Predictions of a model fitted to DFT for materials that may not exist (not first-principles results).

When AlGaCdS₄ (I-4) is calculated with ML-r²SCAN, the ε(0) is 8.1.

When PdCuY₂O₆ (P2₁/c) (at a temperature of 300 K) is calculated with ML-r²SCAN, the monoisotopic lattice thermal conductivity is 5.6 W/(m K).

When paired C-on-Pd and Pd-on-C antisites in Pd₅C₂ (C2/c) (charge: 0) is calculated with ML-r²SCAN, the E_f (close antisite pair) is 5.08 eV.

We ran ML-HSE06 on P_Si in GaMnSi (P4/nmm) (remark: further charges may be stable) and found that its (+1/0) thermodynamic transition level above the valence band edge is 1.12 eV.

When Fe on Al's site in AgCd2AlS4 (I-42m) is calculated with ML-HSE06 (remark: further charges may be stable), the (+1/0) thermodynamic transition level above the valence band edge is 0.01 eV.

We ran ML-r²SCAN+rVV10 on a stack of two TaAs₂ monolayers (remark: this method failed a lab check) and found that its ideal work of separation is 0.429 J/m2.

We ran ML-r²SCAN on the (0 1 0) Ta₂Zr₅B₁₂ surface (Immm) and found that its WF is 3.84 eV.

We ran ML-r²SCAN on Al₂BaSi₂ (I4/mmm) (remark: without LO-TO splitting) and found that its highest Γ-point phonon frequency is 372 cm⁻¹.

When SnScAgSe₃ (Pnma) is calculated with ML-r²SCAN+rVV10, the predicted E_gap is 1.04 eV.

We ran ML-r²SCAN on the (110) surface of NbOI2Br (P42/mnm) and found that its E_vac − E_VBM is 6.26 eV.

We ran ML-r²SCAN+rVV10 on the hexagonal Mg(0001)/rhombohedral LiPb(11-20) interface (remark: this method failed a lab check) and found that its work of separation W_sep is 1.01 J/m2.

We ran ML-r²SCAN+rVV10 on the ML MoTe₂/HfSiS interface and found that its unrelaxed work of separation W_sep is 0.32 J/m2.

When the cubic LaPt₂(110)/cubic KCl(100) interface is calculated with ML-r²SCAN+rVV10 with HSE06 band edges (remark: this method failed a lab check), the barrier height Φ_Bn is 1.53 eV.

When CaSnTe (I4/mmm) is calculated with ML-r²SCAN+rVV10, the Drude plasma energy ħΩ_p is 4.58 eV.

When the (1 1 0) Al₆GaZr surface (Cmmm) is calculated with ML-r²SCAN, the WF is 4.19 eV.

We ran ML-r²SCAN+rVV10 on ThCdCs₂Te₄ (P2/m) and found that its hole effective mass m_h* is 0.81 m₀.

We ran ML-HSEsol on Sn₄Cd₃MgP₈ (P1) and found that its ε(0) is 11.5.

We ran ML-r²SCAN on the Sc impurity in Cu at T = 450 K and found that its grain boundary segregation free energy is -0.86 eV.

When PtCuC₄N₄ (Cm) is calculated with ML-HSE06, the clamped-ion dielectric permittivity ε(∞) is 3.19.

We ran ML-r²SCAN+rVV10 with HSE06 band edges on the ML MoS₂/1T-TaS₂ interface (remark: this method failed a lab check) and found that its barrier height Φ_Bn is 1.06 eV.

We ran ML-r²SCAN on Sr2LuSbO6 (P21/c) and found that its E_f is -2.97 eV/atom.

We ran ML-r²SCAN on AlAs(001) contacted by ZrGe₂ and found that its specific interface energy γ_i is 0.34 J/m2.

When CdSr₇Cs₈Br₂₄ (Cmcm) is calculated with ML-r²SCAN, the clamped-ion dielectric permittivity ε(∞) is 2.77.

We ran ML-r²SCAN on FeLaSi (P2₁3) and found that its room-temperature resistivity is 141 μΩ cm.

When AlGaSb₂(001) contacted by Nb₃Ga₂ is calculated with ML-r²SCAN, the specific interface energy γ_i is 1.07 J/m2.

When a neutral Hf vacancy in HfTe5 (Cmcm) (Hf-rich) is calculated with ML-r²SCAN, the defect formation energy is 4.69 eV.

When paired Nb-on-Ir and Ir-on-Nb antisites in IrNb₃ (Pm-3n) (charge: 0) is calculated with ML-r²SCAN, the E_f (close antisite pair) is 1.46 eV.

We ran ML-r²SCAN with HSE06's shift on a-Se₀.₄₈Sb₀.₂₃As₀.₂₃Te₀.₀₆ (remark: a learned potential made the glass; this method failed a lab check) and found that its predicted Tauc gap is 1.22 eV.

We ran ML-r²SCAN on the (10-14) surface of Lu3ThMn3Ge6 (R-3m) and found that its γ_surf is 1.29 J/m2.

When the (0001) delafossite YbTlSe₂ surface is calculated with ML-RPBE, the E_ads(H) from RPBE is 0.38 eV.

We ran ML-r²SCAN on the (1 0 0) VCrSe₃ surface (I-43m) and found that its γ_surf is 0.46 J/m2.

When N on O's site in BiSc(BO3)2 (R-3) (in the growth that favours it most) is calculated with ML-r²SCAN with HSE06 band edges (remark: further charges may be stable), the formation energy with the Fermi level at midgap is 2.55 eV.